These calculated values have been blurred a little, so none is exact

approximate HSE06 predicts that Sn on Ga's site next to interstitial H in zinc-blende GaAs has a binding energy (positive if they attract) (between neutral defects) of 1.33 eV. approximate HSE06 predicts that a vacant C site in the first coordination shell of a single As atom replacing C in diamond has a Fermi-level-dependent binding energy at the conduction band's bottom of 10.13 eV. approximate HSE06 predicts that Al on Hf's site next to C on O's site in HfZrO4 (space group Pc) (an ordered alloy) has a defect-pair binding energy for Al_Hf(-1) + C_O(+1) → Al_Hf–C_O(0) of 1.01 eV. approximate HSE06 gives B on C's site next to N on C's site in 4H-SiC an equilibrium binding energy at the valence band's top of 0.63 eV. approximate HSE06 predicts that substitutional Mg on the Si site next to S occupying one O site in alpha-quartz SiO2 (space group P3221) (remark: Mg_Si–S_O(+3) has rearranged away from the named sites; Mg_Si–S_O(+3) may not be converged; the host may rearrange around Mg_Si–S_O(+3); the host may rearrange around Mg_Si(+1); a lower state of Mg_Si(+1) may be missing; S_O(+2) may not be converged; the host may rearrange around S_O(+2)) has an association energy for Mg_Si(+1) + S_O(+2) → Mg_Si–S_O(+3) of 7.11 eV. approximate HSE06 predicts that a complex of the S-on-Si substitution and N occupying one Si site at nearest-neighbour separation in Si-I has a binding energy associated with N_Si(0) + S_Si(0) → N_Si–S_Si(0) of 2.54 eV. approximate HSE06 predicts that N on P's site next to S on P's site in zinc-blende GaP (space group F-43m) has a E_B (neutral) of 0.98 eV. approximate HSE06 gives a boron atom occupying a nitrogen site paired with a beryllium atom occupying a boron site in h-BN a binding energy (positive if they attract) (B_N(-1) + Be_B(-1) → B_N–Be_B(-2)) of -1.08 eV. approximate HSE06 predicts that the O_i defect with O at an interstitial site as its nearest neighbour in hexagonal La2O3 has a E_B (neutral) of -0.41 eV. approximate HSE06 gives substitutional carbon on the aluminum sublattice paired with zirconium on the aluminum site in alpha-Al2O3 (space group R-3c) (remark: C_Al–Zr_Al(-3) has rearranged away from the named sites; the host may rearrange around C_Al–Zr_Al(-3); the host may rearrange around C_Al(-3)) a binding energy (positive if they attract) (C_Al(-3) + Zr_Al(0) → C_Al–Zr_Al(-3)) of 2.59 eV. approximate HSE06 gives the Se vacancy next to an extra, interstitial H atom in sphalerite ZnSe a binding energy (positive if they attract) (v_Se(0) + H_i(+1) → v_Se–H_i(+1)) of 2.11 eV. approximate HSE06 gives a single C atom replacing O next to a single Sc atom replacing Zr in monoclinic ZrO2 (remark: C_O–Sc_Zr(+3) has rearranged away from the named sites; the host may rearrange around C_O(+4)) a binding energy (positive if they attract) (C_O(+4) + Sc_Zr(-1) → C_O–Sc_Zr(+3)) of 2.15 eV. approximate HSE06 gives an O vacancy next to a missing Si atom in HfSiO4 (space group I41/amd) (remark: the host may rearrange around v_O–v_Si(+1); v_O–v_Si can rearrange into a lower defect; v_Si can rearrange into a lower defect) a pair binding energy at total charge +1 of 4.71 eV. approximate HSE06 predicts that the Si-on-Ga substitution and the C-on-O substitution side by side in β-Ga2O3 has a binding energy of the pair in charge state -1 of 0.81 eV. approximate HSE06 predicts that Si on Ge's site next to a vacancy of O in quartz-type GeO2 (remark: Si_Ge–v_O(+2) may not be converged) has a binding energy (Fermi level at the host's own trapped hole's level) of -0.14 eV. approximate HSE06 gives the H_i-H_i complex in bixbyite In2O3 (space group Ia-3) a binding energy of the neutral pair of -0.23 eV. approximate HSE06 gives P on the S site paired with interstitial H in bulk 2H-MoS2 a binding energy of the 0 complex of 1.66 eV. approximate HSE06 predicts that the Zr-on-Hf substitution in the first coordination shell of a single Hf vacancy in monoclinic HfO2 (remark: the host may rearrange around Zr_Hf–v_Hf(0); the host may rearrange around v_Hf(0)) has a binding energy (positive if they attract) (Zr_Hf(0) + v_Hf(0) → Zr_Hf–v_Hf(0)) of 0.08 eV. approximate HSE06 predicts that Sn substituting for Ga with the N_O substitutional defect as its nearest neighbour in InGaZnO4 (space group P2/m) (an ordered alloy) has a binding energy of the neutral pair of 2.04 eV. approximate HSE06 gives interstitial H beside a Si_Ge substitution in diamond-cubic Ge (space group Fd-3m) a binding energy (positive if they attract) (Si_Ge(0) + H_i(+1) → Si_Ge–H_i(+1)) of 0.03 eV. approximate HSE06 predicts that the nearest-neighbour configuration of a vacant Ge site and substitutional P on the Si site in zinc-blende SiGe (an ordered alloy) (remark: P_Si–v_Ge(0) can rearrange into a lower defect; P_Si(+1) can rearrange into a lower defect; v_Ge(0) can rearrange into a lower defect) has a neutral complex dissociation energy of 2.12 eV. approximate HSE06 predicts that Ca on the Al sublattice paired with an empty N lattice site at nearest-neighbour distance in wurtzite AlN has a complex binding energy for total charge 0 of 1.57 eV. approximate HSE06 gives the Fe_Ga-O_N pair in hexagonal GaN a E_B (neutral) of 1.41 eV. approximate HSE06 predicts that a V_Ca vacancy paired with interstitial hydrogen in cubic CaF2 has a binding energy (attraction positive) for v_Ca(-1) + H_i(+1) → v_Ca–H_i(0) of 1.7 eV. approximate HSE06 gives the nearest-neighbour configuration of one Mg atom in place of a host Si atom and the Mg_Si substitutional defect in β-Si3N4 (remark: the host may rearrange around Mg_Si–Mg_Si(+1); a lower state of Mg_Si–Mg_Si(+1) may be missing) a complex binding energy for total charge +1 of 2 eV.